Properties predicted by machine learning for materials that may not exist (not first-principles results)

ML-r²SCAN run on TaV16W in I4/mmm finished: interband ε2 (5 eV) = 11
ML-r²SCAN+rVV10 run on Ba₇SrNi₄Au₄ in Imm2, No. 44 finished: interband ε2 (5 eV) = 3.6
ML-r²SCAN run on Sr₄Rh₇P₆ in Im3̄m, No. 229 finished: interband ε2 (5 eV) = 6.2
ML-r²SCAN+rVV10 run on La₆Sb₂As₃Se in C2/m, No. 12 finished: interband ε2 (5 eV) = 9
ML-r²SCAN run on TiMnW₃ in Cmcm, No. 63 finished: interband ε2 (5 eV) = 18
ML-r²SCAN run on Al12ZnCu3 in I222 finished: interband ε2 (5 eV) = 3.0
ML-r²SCAN run on BaIr₃Ga₄ in P4/mmm, No. 123 finished: interband ε2 (5 eV) = 5.5
ML-r²SCAN run on Y₂Al₃Si in R3̄m, No. 166 finished: interband ε2 (5 eV) = 8.1
ML-r²SCAN run on Ta₂VFe₃ in R3̄m, No. 166 finished: interband ε2 (5 eV) = 11
ML-r²SCAN run on ThNbB₃ in Cmcm, No. 63 finished: interband ε2 (5 eV) = 11
ML-r²SCAN run on Ca₂Zn₂Sn in Cmmm, No. 65 finished: interband ε2 (5 eV) = 4.9
ML-r²SCAN run on Sb₃Cu₂Zn in P4/mmm, No. 123 finished: interband ε2 (5 eV) = 6.7
ML-r²SCAN run on YPtAl in P6₃/mmc, No. 194 finished: interband ε2 (5 eV) = 7.2
ML-r²SCAN+rVV10 run on Sr₂PdNiBi₄ in Amm2, No. 38 finished: interband ε2 (5 eV) = 7.4
ML-r²SCAN run on YSc5Si4 in P4/mmm finished: interband ε2 (5 eV) = 9
ML-r²SCAN run on Ca3IrLi3 in C2/m finished: interband ε2 (5 eV) = 2.3
ML-r²SCAN run on BaSrBi₂O₆ in Pmmm, No. 47 finished: interband ε2 (5 eV) = 2.5
ML-r²SCAN run on ordered VW₀.₈Mo₀.₂ in P4/mmm, No. 123 finished: interband ε2 (5 eV) = 20
ML-r²SCAN run on Li8Mg2Ta5NiRu6 in P4/mmm finished: interband ε2 (5 eV) = 8.2
ML-r²SCAN run on Yb₂BPO₆ in I4/m, No. 87 finished: interband ε2 (5 eV) = 1.0
ML-r²SCAN run on Ca₂MgAlGa in Imm2, No. 44 finished: interband ε2 (5 eV) = 4.5
ML-r²SCAN run on Sc3Co2Zn7 in R-3m finished: interband ε2 (5 eV) = 7.9
ML-r²SCAN run on Hf₃Zr₂Ta₂Zn₂Co₅ in P3m1, No. 156 finished: interband ε2 (5 eV) = 10
ML-r²SCAN run on Lu5Ge3 in P63/mcm finished: interband ε2 (5 eV) = 9
ML-r²SCAN run on LiPd2Sb in Fm-3m finished: interband ε2 (5 eV) = 6.5
ML-r²SCAN run on Y₆NSe₃S₂ in R3m, No. 160 finished: interband ε2 (5 eV) = 6.2
ML-r²SCAN run on SrAgAu₁₀ in Pmmm, No. 47 finished: interband ε2 (5 eV) = 4.6
ML-r²SCAN run on Zn₁₂Al₃Sb in P4/mmm, No. 123 finished: interband ε2 (5 eV) = 1.8
ML-r²SCAN run on Y₂Mn₂Si₂C in C2/m, No. 12 finished: interband ε2 (5 eV) = 9
ML-r²SCAN run on Au2HfZn in Fm-3m finished: interband ε2 (5 eV) = 10
ML-r²SCAN run on HfNiIrGa in I-4m2 finished: interband ε2 (5 eV) = 13
ML-r²SCAN run on Pt₃AsTe₂ in P23, No. 195 finished: interband ε2 (5 eV) = 7.2